Estimates for ideal, clean interfaces

* Fdd2 Ba3P4(010) on Fm-3m ZrO2(111): ML-estimated r²SCAN+rVV10 interface separation energy 0.7 J/m^2
* film of tetragonal Pt3Ge(101) on C15 YPt2(111): ML-estimated r²SCAN+rVV10 interface separation energy 4.2 J/m^2